Estimates for ideal, clean interfaces

Task: estimate the estimated r2SCAN+rVV10 result for P6/mmm CoSn(10-10) on top of Pm-3m NdB<sub>6</sub>(111).
Answer: work of separation 2.08 J/m²

Task: estimate the estimated r2SCAN+rVV10 result for P4/mbm Hf<sub>3</sub>Si<sub>2</sub>(110) on top of Cmcm MgTi<sub>2</sub>O<sub>5</sub>(001) (remark: this method failed a lab check: work of separation).
Answer: work of separation 3.1 J/m²

Task: estimate the estimated r2SCAN+rVV10 result for Im-3m Mo(110) on top of Pm-3n V<sub>3</sub>Ge(111).
Answer: work of separation 4.76 J/m²

Q: What does estimated r2SCAN+rVV10 give for Pd(111) on TaB(111) (CrB structure) (remark: this method has passed no lab check, and failed one on pairs that react)?
A: The work of separation is 4.55 J/m².

Q: What does estimated r2SCAN+rVV10 give for Fm-3m Ir(110) on I4/m Nb5Te4(100)?
A: The work of separation is 1.93 J/m².

Task: estimate the estimated r2SCAN+rVV10 result for Cmcm Pd<sub>3</sub>S(111) on top of C2/m Ga<sub>4</sub>GeO<sub>8</sub>(20-1) (remark: this method failed a lab check: work of separation).
Answer: work of separation 0.93 J/m²

Q: What does estimated r2SCAN+rVV10 give for Fm-3m HfC(100) on top of Fm-3m YSe(100)?
A: The work of separation is 1.13 J/m².

Q: What does estimated r2SCAN+rVV10 give for P-3m1 CaI<sub>2</sub>(0001) on top of I4<sub>1</sub>/a CaZnF<sub>4</sub>(001)?
A: The work of separation is 0.24 J/m².

Task: estimate the estimated r2SCAN+rVV10 result for Cmce KO(110) on Pnma Sb2Se3(100).
Answer: work of separation 0.47 J/m²

Q: What does estimated r2SCAN+rVV10 give for I4/mmm TiGa3(112) on P63mc Ru7B3(10-10)?
A: The work of separation is 3.94 J/m².

Q: What does estimated r2SCAN+rVV10 give for Pnma TiSi(210) on top of Im-3m Ta(100)?
A: The work of separation is 3.62 J/m².

Task: estimate the estimated r2SCAN+rVV10 result for R-3m Y2C(0001) on P-3m1 SrMg2N2(10-11) (remark: this method failed a lab check: work of separation).
Answer: work of separation 0.78 J/m²

Q: What does estimated r2SCAN+rVV10 give for Pa-3 FeS<sub>2</sub>(100) on top of Pnma CaTiO<sub>3</sub>(010)?
A: The work of separation is 0.88 J/m².

Task: estimate the estimated r2SCAN+rVV10 result for P213 CoSi(100) on P4/nmm NdOBr(001) (remark: this method failed a lab check: work of separation).
Answer: work of separation 0.35 J/m²

Task: estimate the estimated r2SCAN+rVV10 result for Pm-3n Mo<sub>3</sub>Si(100) on top of Fm-3m ScSe(100).
Answer: work of separation 2 J/m²

Q: What does estimated r2SCAN+rVV10 give for P6<sub>3</sub>mc InN(0001)B on top of P-3m1 ZrS<sub>2</sub>(0001)?
A: The work of separation is 0.41 J/m².

Task: estimate the estimated r2SCAN+rVV10 result for P63mc CdS(10-10) on I4/mcm TlInSe2(100).
Answer: work of separation 0.34 J/m²

Task: estimate the estimated r2SCAN+rVV10 result for Fm-3m Ni(111) on I41/a BaWO4(101) (remark: this method failed a lab check: work of separation).
Answer: work of separation 0.59 J/m²

Task: estimate the estimated r2SCAN+rVV10 result for P6<sub>3</sub>/mmc Tl(10-10) on top of Pnma Ca<sub>3</sub>SiO(110) (remark: this method failed a lab check: work of separation).
Answer: work of separation 0.93 J/m²

Q: What does estimated r2SCAN+rVV10 give for Im-3m Nb(110) on top of Fd-3m SrPd<sub>2</sub>(100)?
A: The work of separation is 3.19 J/m².

Task: estimate the estimated r2SCAN+rVV10 result for P-31m Ta<sub>2</sub>N(0001) on top of R-3m CaCN<sub>2</sub>(01-12) (remark: this method failed a lab check: work of separation).
Answer: work of separation 1.41 J/m²

Q: What does estimated r2SCAN+rVV10 give for the Os(0001)–M′-fergusonite-structured YTaO<sub>4</sub>(−111) interface (remark: this method failed a lab check: a work of adhesion's change between two substrates)?
A: The work of separation is 1.4 J/m².

Task: estimate the estimated r2SCAN+rVV10 result for Fdd2 Au<sub>2</sub>O<sub>3</sub>(010) on top of I4<sub>1</sub>/amd TiO<sub>2</sub>(101).
Answer: work of separation 2.28 J/m²

Q: What does estimated r2SCAN+rVV10 give for Pnma PdGe(101) on top of Fd-3m LaNi<sub>2</sub>(111)?
A: The work of separation is 2.49 J/m².

Q: What does estimated r2SCAN+rVV10 give for I4/mcm Ba<sub>3</sub>SiO<sub>5</sub>(001) on top of P2<sub>1</sub> HfZrO<sub>4</sub>(001) [ferroelectric hafnia (100)]?
A: The work of separation is 1.39 J/m².

Task: estimate the estimated r2SCAN+rVV10 result for Pd(001) on Mo-ended Mo2B(001) (CuAl2 structure) (remark: this method has passed no lab check, and failed one on pairs that react).
Answer: work of separation 5.33 J/m²

Task: estimate the estimated r2SCAN+rVV10 result for Fm-3m Pd(110) on top of I4/mcm W<sub>5</sub>Si<sub>3</sub>(110).
Answer: work of separation 4.79 J/m²

Task: estimate the estimated r2SCAN+rVV10 result for Im-3m Li(110) on top of Fm-3m RbH(100) (remark: this method failed a lab check: work of separation).
Answer: work of separation 0.38 J/m²

Task: estimate the estimated r2SCAN+rVV10 result for Pm-3m Ni3Si(111) on Pm-3m FeNi3(100).
Answer: work of separation 4.58 J/m²

Task: estimate the estimated r2SCAN+rVV10 result for Cmcm KCuO2(010) on F-43m BAs(111)A.
Answer: work of separation 0.24 J/m²

Task: estimate the estimated r2SCAN+rVV10 result for I4/mmm ZrAl<sub>3</sub>(101) on top of I4/mmm HfH<sub>2</sub>(101).
Answer: work of separation 2.3 J/m²

Task: estimate the estimated r2SCAN+rVV10 result for P-6m2 WC(11-20) on P63/mmc Hf(10-10).
Answer: work of separation 6 J/m²